{"compound": "InAs₁₋ₓPₓ (x = 0.875)–Hg₀.₅₆₂₅Zn₀.₄₃₇₅S₀.₈₁₂₅Te₀.₁₈₇₅ heterointerface, coherently strained to (001)-oriented InP", "method": "ML-HSE06+SOC", "remark": "this method failed a lab check", "VBO (InAs₀.₁₂₅P₀.₈₇₅ − Hg₀.₅₆₂₅Zn₀.₄₃₇₅S₀.₈₁₂₅Te₀.₁₈₇₅) [eV]": 0.10}
{"compound": "InₓGa₁₋ₓAs (x = 0.375)–In₀.₃₇₅Al₀.₁₈₇₅Ga₀.₄₃₇₅As heterointerface, coherently strained to (110)-oriented GaAs", "method": "ML-HSE06+SOC", "remark": "this method failed a lab check", "VBO (In₀.₃₇₅Ga₀.₆₂₅As − In₀.₃₇₅Al₀.₁₈₇₅Ga₀.₄₃₇₅As) [eV]": 0.11}
{"compound": "In0.9375Al0.0625As/In0.625Al0.375As on GaSb(001)", "method": "ML-HSE06+SOC", "remark": "this method failed a lab check", "VBO (In₀.₉₃₇₅Al₀.₀₆₂₅As − In₀.₆₂₅Al₀.₃₇₅As) [eV]": 0.05}
{"compound": "InₓGa₁₋ₓAs (x = 0.875)–In₀.₅Al₀.₃₇₅Ga₀.₁₂₅As₀.₈₇₅Sb₀.₁₂₅ heterointerface, coherently strained to (001)-oriented InAs₀.₈₁₂₅Sb₀.₁₈₇₅", "method": "ML-HSE06+SOC", "remark": "this method failed a lab check", "VBO (In₀.₈₇₅Ga₀.₁₂₅As − In₀.₅Al₀.₃₇₅Ga₀.₁₂₅As₀.₈₇₅Sb₀.₁₂₅) [eV]": -0.03}